Machine-learning estimates, not calculations

ML-r2SCAN+rVV10 predicts that L12 VRh₃ (100)/hexagonal TiB₂ (101̄2) has a work of separation of 5.15 J m-2. ML-r2SCAN+rVV10 gives hexagonal Nb₃S₄ (112̄0)/hexagonal CdS (101̄0) (remark: this method failed a lab check: work of separation) a work of separation of 0.7 J m-2. ML-r2SCAN+rVV10 predicts that bcc K (100)/cubic Ni₃Ge (100) has a work of separation of 1.28 J m-2. ML-r2SCAN+rVV10 predicts that I4/mmm TiAl3(101) on Fm-3m PbS(111) (remark: this method failed a lab check: work of separation) has a work of separation of 1.38 J m-2. ML-r2SCAN+rVV10 predicts that rhombohedral BaSnF₆ (112̄0)/tetragonal CuAlS₂ (101) has a work of separation of 0.89 J m-2. ML-r2SCAN+rVV10 gives the Zn (0001)/RuO₂ (100) interface (remark: this method has passed no lab check, and failed one on pairs that react) a work of separation of 1.63 J m-2. ML-r2SCAN+rVV10 predicts that orthorhombic Ti₆Ge₅ (011)/trigonal CaI₂ (0001) (remark: this method failed a lab check: work of separation) has a work of separation of 0.29 J m-2. ML-r2SCAN+rVV10 gives Pm-3m YZn(100) on Fm-3m Co(110) a work of separation of 3.81 J m-2.